Surrogate-model predictions for materials that may not exist.

Crystal & Space group & Case & Theory & Remark & Result \\
\hline
CaHfBi2 & R-3m & (10-14) surface & ML-r²SCAN & - & workfunction 3.98 eV \\
a-As$_{0.49}$Te$_{0.46}$Se$_{0.05}$ & - & - & ML-r2SCAN+D3 & a learned potential made the glass & energy of formation 0.12 eV atom⁻¹ \\
Rb$_2$GeTeO$_6$ (100) & #215 & from the bulk band edges & ML-r²SCAN & - & ionisation energy 5.29 eV \\
orthorhombic Sb$_2$Se$_3$(100) with a sillenite Bi$_{12}$SiO$_{20}$(100) overlayer & - & - & ML-r2SCAN+rVV10 & this method failed a lab check & W$_{sep}$ 0.35 J m⁻² \\